Estimates from a network trained on simulations for known or invented materials (not simulated directly):

When YNi$_{2}$InO$_{7}$ [P4$_{1}$22] is calculated with ML-r2SCAN+U, with HSE06's ε∞, the ε$_{s}$ is 17.

When In0.1875Al0.8125P/AlAs on In0.77Ga0.23P(001) is calculated with ML-HSE06+SOC (remark: this method failed a lab check), the barrier height for electrons going from In$_{0.1875}$Al$_{0.8125}$P to AlAs is 0.3 eV.

When paired Ti-on-Cu and Cu-on-Ti antisites in TaTi$_{7}$Cu$_{6}$N$_{3}$ [Fd$\bar{3}$m] (charge: 0) is calculated with ML-r2SCAN meta-GGA, the swap energy ΔE$_{swap}$ for two nearby atoms is 2.3 eV.

We ran ML-r2SCAN meta-GGA on Y$_{4}$Sc$_{4}$CoCuAu [C2/m] and found that its intraband plasma frequency is 1.8 eV.

When Ta$_{3}$SeH$_{3}$Br$_{4}$ [P3m1] is calculated with ML-r2SCAN+rVV10, the effective hole mass is 4 mₑ.

When the (103) Y$_{3}$Rh$_{4}$Zn$_{4}$ surface [Immm] is calculated with ML-r2SCAN meta-GGA, the work function Φ is 3.7 eV.

We ran ML-HSE06 hybrid DFT on Ra$_{3}$La(BO$_{3}$)$_{3}$ [R$\bar{3}$] and found that its electronic dielectric constant is 3.1.

When the (111) Ti$_{3}$Pt surface [Pm$\bar{3}$n] is calculated with ML-DFT (PBEsol), the work function Φ is 3.6 eV.

When amorphous silver-germanium-sulfur (28 at.% Ag, 41 at.% Ge and 31 at.% S) is calculated with ML-r2SCAN with HSE06's shift (remark: a learned potential made the glass; this method failed a lab check), the estimated Tauc-plot optical bandgap is 0.5 eV.

When Cd$_{2}$Sr(BO$_{3}$)$_{2}$ [C2/c] is calculated with ML-r2SCAN meta-GGA, the estimated band gap E$_{g}$ is 2.8 eV.

When LiCaP3O9 [P63] is calculated with ML-HSE06 hybrid DFT, the electronic dielectric constant is 2.4.

We ran ML-r2SCAN meta-GGA on a neutral Vac$_{Ag}$ center in Ag$_{3}$Au$_{3}$In [R3] (under silver-rich conditions) and found that its energy of formation is 0.4 eV.

When In0.5625Al0.4375As0.9375Sb0.0625/In0.5Al0.3125Ga0.1875As on GaSb(001) is calculated with ML-HSE06+SOC (remark: this method failed a lab check), the barrier height for electrons going from In$_{0.5625}$Al$_{0.4375}$As$_{0.9375}$Sb$_{0.0625}$ to In$_{0.5}$Al$_{0.3125}$Ga$_{0.1875}$As is -0.1 eV.

When Ge5FeCo6 [Cmmm] is calculated with ML-r2SCAN meta-GGA, the modulus of rigidity is 65 GPa.

When NaHf3S6 [Pmma] is calculated with ML-DFT (PBEsol), the room-temperature resistivity is 82 uOhm cm.

We ran ML-r2SCAN meta-GGA on the (11$\bar{2}$1) YPd$_{2}$Mn$_{3}$ surface [P6/mmm] and found that its surface energy σ is 1.5 J m⁻².

We ran ML-r2SCAN+rVV10 on the 1L-phosphorene/TiN(100) interface and found that its rigid work of separation is 0.9 J m⁻².

When the La$_{0.5}$Bi$_{0.5}$Ga$_{0.5}$Sc$_{0.5}$O$_{3}$/Sr$_{0.5}$Pb$_{0.5}$HfO$_{3}$ interface, strained to BaTiO$_{3}$ (001) is calculated with an ML model of a dielectric-dependent hybrid+SOC (remark: this method failed a lab check), the barrier height for holes going from La$_{0.5}$Bi$_{0.5}$Ga$_{0.5}$Sc$_{0.5}$O$_{3}$ to Sr$_{0.5}$Pb$_{0.5}$HfO$_{3}$ is 0.0 eV.

When HfW$_{2}$ on Si(110) is calculated with ML-r2SCAN with HSE06 band edges (remark: this method failed a lab check), the n-type barrier height is 0.4 eV.

We ran ML-r2SCAN+rVV10 on Si$_{2}$TeS$_{2}$ [Cc] and found that its modulus of rigidity is 7 GPa.

When the (100) MgZrNi$_{4}$ surface [F$\bar{4}$3m] is calculated with ML-r2SCAN meta-GGA, the work function Φ is 4.2 eV.

We ran ML-r2SCAN with HSE06 band edges on NbRh on Si(111) (remark: this method failed a lab check) and found that its n-type barrier height is 0.5 eV.

We ran an ML model of the study of adsorption in HSE06 (starting from r2SCAN's structures) on the (010) surface of Mg2TeS [Cm] and found that its HSE06 adsorption energy of O is 1.0 eV.

We ran ML-G0W0 with spin-orbit coupling on ZnGaSbSe [Pmn2$_{1}$] and found that its estimated band gap E$_{g}$ is 1.2 eV.